# Approximate values from a learned model for materials that may not exist (not calculations)

With ML-r²SCAN, we obtain for Cd2F6Mg (C2/c) a hole mass of 5.2 m_e.
With ML-r2SCAN with HSE06 band edges, we obtain for antisite zinc on the potassium sublattice in KAg3Zn2Cl8 (Pmn21) (in the growth regime where the defect forms most readily) (remark: further charges may be stable) a formation energy with Fermi level in mid gap of 1.71 eV.
Calculations on Fr2H6Ni (Fm-3m) with ML-r²SCAN yield a mean electron effective mass of 1.01 m_e.
Calculations on NbCl (niobium monochloride) (Cmme) with ML-r²SCAN yield a formation energy of -0.99 eV/atom.